# Estimates from a network trained on simulations (not calculations)

Calculations on Hf₂Ga₃ deposited on O-terminated diamond(100) with ML-r²SCAN with HSE06 band edges (remark: this method failed a lab check) yield an electron barrier of 2.99 eV.

With ML-r²SCAN and r²SCAN+rVV10, we obtain for Cu₃ZrTeI₅ (Cc, #9) a static dielectric constant of 8.1.

With ML-r²SCAN with HSE06 band edges, we obtain for a V_Tl center in Tl₃Pb₂USe₆ (C2/m, #12) (remark: further charges may be stable) a transition level above valence band (0/-1) of 0.06 eV.

With ML-r²SCAN+rVV10 on a learned potential's paths, we obtain for tin vacancy diffusion in SnCa₂Se₄ (R3̄m, #166) (ion charge: 2, path: the easiest) a migration barrier of 1.07 eV.

Calculations on ZrSn₂O₆ (P4₂/mnm, #136) with ML-DFT (r2SCAN) yield a static dielectric constant of 15.5.

With ML-DFT (r2SCAN), we obtain for Ag and Sn on each other's sites in Ag6SnO4(SO4) (I41/amd) (charge: 0) an energy to exchange two nearby atoms of 3.31 eV.

With ML-r²SCAN, quasi-harmonic to first order, we obtain for strontium tellurate (SrTeO₄) (I4₁/a, #88) a mean linear thermal expansion at 300 K by r2SCAN of 12.1 10⁻⁶/K.

Calculations on the (012) surface of Pt4GeB3 (P21/m) with an ML model of the study of adsorption in HSE06+D4 (starting from r²SCAN+rVV10's structures) yield an adsorption energy of H by HSE06+D4 of -0.76 eV.

With ML-r²SCAN+rVV10, we obtain for P-3m1 TiTe2(0001) on R-3c Al2O3(01-12) (remark: this method failed a lab check) a work of separation of 0.39 J/m².

With ML-DFT (r2SCAN), we obtain for Pt₂Sn₃ deposited on AlGaN₂(0001̄) an interface energy of 1.99 J/m².

Calculations on HgRuCl₂F₄ (C2/m, #12) with ML-r²SCAN+rVV10 yield a mean electron effective mass of 20.1 electron masses.

With an ML model of a learned potential, we obtain for a-(SiO₂)₀.₆₄₄(Y₂O₃)₀.₁₃(SrO)₀.₂₂₆ a density of 3.46 g/cm³.

With ML-r²SCAN+rVV10, we obtain for bilayer LaNiTe (remark: this method failed a lab check) a work of separation of 0.377 J/m².

With ML-r²SCAN+rVV10, we obtain for a-(TiO₂)₀.₆₈₉(La₂O₃)₀.₀₉₃(SiO₂)₀.₁₆₄(HfO₂)₀.₀₅₅ (remark: a learned potential made the glass) a density of 4.50 g/cm³.

With ML-DFT (r2SCAN), we obtain for the (113) surface of TiRu4AlSi2 (P4/mmm) a work function of 4.41 eV.

Calculations on C10H12CdSc4O4 (P-1) with ML-r²SCAN+rVV10 (remark: without LO-TO splitting) yield a highest zone-center phonon frequency of 3251 cm⁻¹.

Calculations on crystalline Cu3Pd on amorphous HfSiO4 with 4.5 O/nm² between them with ML-DFT (r2SCAN) (remark: a learned potential made the glass) yield a unrelaxed work of separation of 1.57 J/m².

Calculations on the (0001) surface of CuCrF6 (R-3) (from the bulk band edges) with ML-hybrid DFT (HSE06) yield an ionization potential of 10.24 eV.

With ML-r²SCAN+rVV10, we obtain for Pt2InBi (P4/mmm) a formation energy of -0.30 eV per atom.

Calculations on a Fm3̄m Pb(111) contact on R3̄ CaSnO₃(0001) with ML-r²SCAN+rVV10 with HSE06 band edges (remark: this method failed a lab check) yield an electron barrier of 1.07 eV.

Calculations on SnSbPH₄O (P2₁/c, #14) with ML-r²SCAN+rVV10 yield a mean electron effective mass of 0.46 electron masses.

With ML-DFT (r2SCAN), we obtain for YBiO₃ (P2/m, #10) a formation energy of -2.53 eV per atom.

Calculations on ZrAs2O7 (P21/c) with ML-DFT (r2SCAN) yield a mean electron effective mass of 1.09 electron masses.

With ML-DFT (r2SCAN), we obtain for a-(Al₂O₃)₀.₃₇₁(MgO)₀.₃₃₆(SiO₂)₀.₂₆₆(B₂O₃)₀.₀₂₈ (remark: a learned potential made the glass) a static dielectric constant of 7.6.